Within ML-r2SCAN+U, LaMnCrO6 in P-31c is found to have a distance to the next valence band of its spin of 0.004 eV.

Within ML-r²SCAN, PdTiPuO6 in C2/c is found to have a distance to the next valence band of its spin of 0.010 eV.

Na2CaMn2SnPb3O12 in C2 was studied in ML-r2SCAN+U, where its distance to the next valence band of its spin equals 0.262 eV.

SrV10O15 in Cmce was studied in ML-r2SCAN+U, where its distance to the next valence band of its spin equals 0.000 eV.

Cs2NpO2F4 in C2/m was studied in ML-r²SCAN, where its distance to the next valence band of its spin equals 1.330 eV.

Rb2PuBr6 in Fm-3m was studied in ML-r2SCAN+rVV10, where its distance to the next valence band of its spin equals 0.011 eV.

Within ML-r2SCAN+U, Ra3Mn2HfO9 in P63/mmc is found to have a distance to the next valence band of its spin of 0.008 eV.

Na3LaNp2S6 in C2/m was studied in ML-r2SCAN+rVV10, where its distance to the next valence band of its spin equals 0.015 eV.

C10H8NiN14 in C2/c was studied in ML-r2SCAN+rVV10, where its distance to the next valence band of its spin equals 0.009 eV.

Cs5H5Ir5Br12Cl18 in P21 was studied in ML-r2SCAN+rVV10, where its distance to the next valence band of its spin equals 0.018 eV.

RbVSrO4 in Imma was studied in ML-r2SCAN+U, where its distance to the next valence band of its spin equals 0.005 eV.

Within ML-r2SCAN+U, Ag3Fe2(PO4)3 in C2/c is found to have a distance to the next valence band of its spin of 0.000 eV.

Within ML-r2SCAN+rVV10, MgMn2Te3 in I4/mmm is found to have a distance to the next valence band of its spin of 0.007 eV.

Within ML-r2SCAN+U, CaCrP2O7 in P-1 is found to have a distance to the next valence band of its spin of 0.054 eV.

Within ML-r2SCAN+U, Ca4Np4O11 in P1 is found to have a distance to the next valence band of its spin of 0.011 eV.

Within ML-r²SCAN, Ca2AgMo3O8 in R3m is found to have a distance to the next valence band of its spin of 0.030 eV.

YTi3VP2O12 in C2 was studied in ML-r2SCAN+U, where its distance to the next valence band of its spin equals 0.031 eV.

Within ML-r2SCAN+U, Tl2NiGeCl6 in Fm-3m is found to have a distance to the next valence band of its spin of 0.507 eV.

Within ML-r2SCAN+U, Ce2NiMnO6 in C2/c is found to have a distance to the next valence band of its spin of 0.031 eV.

Within ML-r²SCAN, Zn2MoO5 in Pnnm is found to have a distance to the next valence band of its spin of 0.031 eV.

Am2BeMnO6 in C2/m was studied in ML-r2SCAN+U, where its distance to the next valence band of its spin equals 0.028 eV.

CsLi6OsO6 in R-3m was studied in ML-r²SCAN, where its distance to the next valence band of its spin equals 0.032 eV.

Within ML-r2SCAN+rVV10, RbNaPuS3 in Cmcm is found to have a distance to the next valence band of its spin of 0.044 eV.

Within ML-r2SCAN+U, Mg2Mn3Fe4W2O20 in P-1 is found to have a distance to the next valence band of its spin of 0.057 eV.

Within ML-r2SCAN+rVV10, K2ReBr2At4 in C2/m is found to have a distance to the next valence band of its spin of 0.093 eV.

Within ML-r2SCAN+U, BaSbCrF6 in P3m1 is found to have a distance to the next valence band of its spin of 0.060 eV.

Sc3Cr2Ti(PO4)6 in P1 was studied in ML-r2SCAN+U, where its distance to the next valence band of its spin equals 0.898 eV.

Within ML-r2SCAN+U+rVV10, Rb2MnCl3F in Immm is found to have a distance to the next valence band of its spin of 0.137 eV.

Within ML-r²SCAN, Rb6Li2Co6Ni3SeO12 in P4mm is found to have a distance to the next valence band of its spin of 0.015 eV.

Ba5Ni8Mn4O21 in I4/m was studied in ML-r2SCAN+U, where its distance to the next valence band of its spin equals 0.006 eV.

Am3In2Ni4As2P4O24 in P-1 was studied in ML-r2SCAN+U, where its distance to the next valence band of its spin equals 0.020 eV.

GaMn15O32 in R-3m was studied in ML-r2SCAN+U, where its distance to the next valence band of its spin equals 0.011 eV.